hexagonal intermetallic Zr6PtAl2 (P-62m) / ML-r2SCAN / reflectance (633 nm) 54.3 %
AlxGa1−xN (x = 0.125)/InxAl1−xN (x = 0.3125), coherently strained to (10−10)-oriented ZnO / ML-HSE06 with spin–orbit coupling / predicted first layer's gap 3.16 eV